Compound & Space group & Functional & Hydrostatic bulk modulus [GPa] \\
\hline
BaPd3 & P63/mmc, #194 & ML-DFT-r2SCAN & 84 \\
La4NiAg & P4/mcc, #124 & ML-DFT-r2SCAN & 40 \\
SbBiTe2 & R-3m, #166 & ML-DFT-r2SCAN & 43 \\
Li14Ce7MnGe2Br34 & P-1, #2 & ML-r²SCAN+U & 22 \\
SrAu3Al7 & R-3c & ML-DFT-r2SCAN & 97 \\
Pd3NbPt4 & P4/mmm, #123 & ML-DFT-r2SCAN & 232 \\
BiAg3S3 & R-3, #148 & ML-DFT-r2SCAN & 46 \\
SrMgS2 & Pnma & ML-r²SCAN+rVV10 & 52 \\
ZnCu3Ga2Sb2O12 & Pn-3, #201 & ML-DFT-r2SCAN & 213 \\
Ti4F6CuO6 & P21/c, #14 & ML-r²SCAN+rVV10 & 94 \\
CdF3 & P321, #150 & ML-DFT-r2SCAN & 26 \\
Sc3MgAu4 & R-3m, #166 & ML-DFT-r2SCAN & 107 \\
Zr3Nb18Cu2Te12W5 & Amm2 & ML-DFT-r2SCAN & 85 \\
Ca6Hf3O11(OH)2 & P-1 & ML-DFT-r2SCAN & 107 \\
MoYAuS3 & Cmcm & ML-r²SCAN+rVV10 & 78 \\
TiFeCo4Ge2 & I41/amd & ML-DFT-r2SCAN & 206 \\
Pb2Ni(SO3)3 & P-1 & ML-r²SCAN+U & 51 \\
Ta3Tl8As4PdO16 & P21, #4 & ML-DFT-r2SCAN & 33 \\
Ca2AuTe & Cmcm, #63 & ML-r²SCAN+rVV10 & 43 \\
C28H20CoN8O12 & C2, #5 & ML-DFT-r2SCAN & 18 \\
MgRh5Ga4 & P4/mmm, #123 & ML-DFT-r2SCAN & 193 \\
EuPdIn4 & Cmcm, #63 & ML-DFT-r2SCAN & 62 \\
Mn5O7 & P-3 & ML-DFT-r2SCAN & 156 \\
Zr4Rh & I41/amd, #141 & ML-DFT-r2SCAN & 113 \\
NbV4Ru5 & P4/mmm, #123 & ML-DFT-r2SCAN & 251 \\
Ca4CrMoO8 & C2/m, #12 & ML-r²SCAN+U & 146 \\
ordered Ti0.5Hf0.5Ni2 & P6/mmm, #191 & ML-DFT-r2SCAN & 190 \\
MnSF2 & R-3m, #166 & ML-r²SCAN+U+rVV10 & 26 \\
SrSi2Al2 & C2/m, #12 & ML-DFT-r2SCAN & 61 \\
LaNi2Al3 & P4/mmm & ML-DFT-r2SCAN & 101 \\
BaInSn2 & Pnma & ML-DFT-r2SCAN & 36 \\
Cd3BeTe4 & P-43m & ML-r²SCAN+rVV10 & 46 \\